ML-r2SCAN+rVV10 predicts that amorphous La26Sb4Se51Hf19 (remark: a learned potential made the glass) has a density of 7.3 g/cm³.
ML-r2SCAN with HSE06's shift predicts that glassy MgBON (37.7 at.% Mg, 14.6 at.% B, 23.8 at.% O and 23.8 at.% N) (remark: a learned potential made the glass; this method failed a lab check) has a predicted Tauc gap of 3.7 eV.
ML-r2SCAN meta-GGA gives Pt₆GaGe (platinum gallium germanide) in I-42m a plasma frequency of 3.0 eV.
ML-r2SCAN+rVV10 predicts that the MoTe₂ monolayer/HfN (100) interface has a unrelaxed work of separation of 1.4 J/m².
ML-HSE06 hybrid DFT predicts that an actinium-on-cadmium antisite defect (AcCd) in AgCd₂AcO₄ (silver cadmium actinium oxide) in I-42m (remark: further charges may be stable) has a transition level above valence band (+1/0) of 1.2 eV.
ML-r2SCAN meta-GGA gives Pr₃Zr₄Sc₂Ir₄Pt₂ in I4/mmm a plasma frequency of 2.9 eV.
ML-r2SCAN meta-GGA gives HfMn13Fe2Mo3 in P4/mmm a phonon-limited resistivity at 300 K of 91 μΩ cm.
ML-HSE06 hybrid DFT gives Ag₈GaIn₇O₁₆ (silver gallium indium oxide) in P-3m1 a formation energy of -1.1 eV/atom.
ML-r2SCAN with HSE06's shift gives amorphous Si64P24B12 oxide (remark: a learned potential made the glass; this method failed a lab check) a predicted Tauc gap of 7.8 eV.
ML-r2SCAN meta-GGA predicts that the (130) surface of CaV₄P₆ (calcium vanadium phosphide) in Cmcm has an adsorption energy of HCOO by r2SCAN of -2.4 eV.
ML-BEEF-vdW, on RPBE's structures predicts that the (131) surface of Ca-Pt-Ag compound Ca₃PtAg₂ in Cmmm has an adsorption energy of O by BEEF-vdW of -1.5 eV.
ML-r2SCAN meta-GGA gives Ba₈In₆O₁₇ (barium indium oxide) in C2/m a mean electron effective mass of 0.4 m_e.
ML-HSE06+SOC gives the In₀.₃₇₅Al₀.₄₃₇₅Ga₀.₁₈₇₅As₀.₄₃₇₅Sb₀.₅₆₂₅/GaSb heterojunction grown on InP(001) (remark: this method failed a lab check) a hole barrier from the first layer into the second of -0.5 eV.
ML-r2SCAN+rVV10 with HSE06 band edges predicts that a SrMg (111) contact to Cu₃AsS₄ (010) (remark: this method failed a lab check) has an electron barrier of 0.3 eV.
ML-r2SCAN+rVV10 gives glassy Sb–P–Te (21 at.% Sb, 66 at.% P and 13 at.% Te) (remark: a learned potential made the glass) a Young's modulus of 31 GPa.
ML-r2SCAN meta-GGA predicts that Ti₆ZnC₄ (titanium zinc carbide) in Cmcm has a plasma frequency of 2.8 eV.
ML-r2SCAN meta-GGA gives the (100) surface of Ta-Nb-Pb compound TaNb₂Pb in P4/nmm a surface energy of 1.6 J/m2.
ML-r2SCAN on a learned potential's paths gives sulfur interstitial migration in AgZn₂MnS₄ (silver zinc manganese sulfide) in I-42m (path: the easiest) a migration barrier of 0.4 eV.
ML-r2SCAN with HSE06 band edges predicts that Ni2Ga3 on Si(111) (remark: this method failed a lab check) has an electron barrier of 0.6 eV.
ML-r2SCAN+rVV10 predicts that KMgScCl₆ (potassium magnesium scandium chloride) in P-31c has a formation energy of -2.4 eV/atom.
ML-r2SCAN+rVV10 with HSE06 band edges predicts that Fm-3m NaF(100) on I41/amd CaCrO4(110), fit 3 has a valence offset (film less substrate) of -0.9 eV.
ML-r2SCAN meta-GGA predicts that TiRh5Ga4 in P4/mmm has a bulk modulus of 211 GPa.
ML-r2SCAN with HSE06 band edges predicts that lead replacing bismuth (PbBi) in Ba₂BiSbO₆ in R-3 (in the growth environment that most promotes this defect) (remark: further charges may be stable) has a formation energy with Fermi level in mid gap of -0.3 eV.
an ML model of the study of adsorption in HSE06 (starting from r2SCAN's structures) gives the (10-10) surface of V2CP in P63/mmc an adsorption energy of O by HSE06 of -0.1 eV.